Neural-network predictions for possibly hypothetical materials (not calculations)

ML-GW (G₀W₀@r2SCAN) predicts that SbAs2Au3S12 (Amm2, orthorhombic) has a predicted electronic band gap of 2.16 eV.
ML-DFT-HSE06 gives In5Cu2HgPS8 (P1, triclinic) a predicted electronic band gap of 1.28 eV.
ML-DFT-HSE06 predicts that VZn6Co3O12 (P21/m) has a predicted electronic band gap of 2.36 eV.
an ML model of an optimally tuned hybrid gives InOF (indium oxide fluoride) (P1, triclinic) a predicted electronic band gap of 3.77 eV.
ML-DFT-HSE06 predicts that Ba3Tl2NiO9 (P-3m1, trigonal) has a predicted electronic band gap of 0.00 eV.
ML-DFT-HSE06 gives CrSb2H2O8 (C2/c, monoclinic) a predicted electronic band gap of 2.50 eV.
ML-DFT-HSE06 predicts that In6Hf4Te25 (Pbam, orthorhombic) has a predicted electronic band gap of 0.80 eV.
ML-DFT-HSE06 predicts that Sr4Li2La5Sb3Br13 (Pm) has a predicted electronic band gap of 0.05 eV.